# Output of a DFT surrogate

ML-DFT-r2SCAN run on Re [P63/mmc], dilute Sc solute finished: heat of solution from its element = 0.61 eV